These calculated values have been blurred a little, so none is exact.

Q: What is the approximate HSE06 (VASP, unrelaxed, k points: 2) energy of segregation from the bulk for a-Ti0.50(Si,Ge)0.50/Si0.5Ge0.5 interface model 4 with Ga_Ge in plane 5 (site 3, first shell of 1 Ge and 3 Si)? A: -0.14 eV.
When substitutional C neighboring substitutional Ga in silicon is treated with approximate DFT-r2SCAN, the relative energy of the most stable configuration found at 4.52 Å separation (q = -1, closest pair set to zero) is about 0.24 eV.
In this work, the interfacial segregation energy (Si bulk reference) for the Ge/Si(001) heterostructure with an interfacial Ge or Si atom replaced by Ga (2D concentration of 1.69×10¹⁴ atoms per cm²) at the approximate DFT-r2SCAN level is about -0.57 eV.
Within approximate DFT-HSE06, the metastable E_CBM - E(0/+) for N on O's site in anatase TiO2 (I41/amd) comes to about 1.6 eV.
For C on Al's site next to F on O's site in alpha-Al2O3 (R-3c) (remark: C_Al–F_O can rearrange into a lower defect), the approximate DFT-HSE06 complex binding energy for Fermi energy at mid-gap (> 0 is attractive) is about 0.5 eV.
For a F-on-O substitution neighboring a F-on-O substitution in quartz (silica) (P3221, #154), approximate DFT-HSE06 gives the metastable E_CBM - E(2-/-) as about 1.34 eV.
For the ΔEc (GaTe relative to BiTeI) for monolayer GaTe stacked on monolayer BiTeI, the approximate r2SCAN+rVV10 with HSE06 band edges value is about 1.53 eV.
The entry for an As-on-Si substitution neighboring a C-on-Si substitution in α-quartz silica (remark: the host may rearrange around As_Si–C_Si(-1)) records the approximate DFT-r2SCAN complex binding energy for As_Si^- + C_Si^0 ⇌ (As_Si–C_Si)^- (> 0 is attractive) as 1.71 eV.
Within approximate DFT-r2SCAN, the migration barrier for 3D diffusion for Mn migration by the vacancy mechanism in Au (Fm-3m, fcc, on Au's site, paired with a vacancy of Au) comes to 0.6 eV.
For Cl migration by the vacancy mechanism in GeO2 (P42/mnm, rutile, on O's site, paired with a vacancy of O, charge +1), the approximate DFT-HSE06 migration barrier for 3D diffusion is about 4.9 eV.
Density functional theory with approximate r2SCAN+rVV10 with HSE06 band edges puts the ΔEv (TiO2 relative to AlGa3N4) for TiO2(112) (I41/amd) on a monoclinic AlGa3N4(010) [wurtzite (11-20)] substrate at about -1.3 eV.
The approximate DFT-HSE06 result for the E_CBM - E(+/2+) of Ti on Zr's site next to interstitial O in monoclinic ZrO2 (P21/c) is 4.15 eV.
Question: For Sn migration by the interstitial mechanism in SiC (P63mc, 4H, charge +2), what is the Em (3D, upper bound) in approximate DFT-r2SCAN? Answer: about 3.09 eV.
For the GaAs/InAlAs (In fraction 0.3125) heterojunction on GaAs(001), the ΔEv (GaAs relative to In0.3125Al0.6875As) at the approximate HSE06 + SOC level of theory is 0.00 eV.
